Estimates, from a fitted model

Columns: ML-estimated thermal conductivity κ [W/(m K)]; ML-estimated formation enthalpy [eV per atom]; ML-estimated highest phonon frequency [cm-1]; ML-estimated Debye temperature [kelvins]
GdNbS3 is 2.45 -1.78 380 310
Sr0.75Ca0.25NbO3 is 26.3 -3.09 720 520
Li2Ni3O12Te2Ti is 2.96 -1.77 800 530
GaAs0.9Bi0.1 (space group F-43m) is 8.6 -0.36 270 310
Bi3Ca4ErO10 (space group Cm) is 1.27 -2.51 680 310
Ba0.32Zn0.68F2 is 2.00 -3.15 500 330
FeIr2S4 is 6.5 -0.47 400 310
Ag2PdS2 is 0.67 -0.23 340 170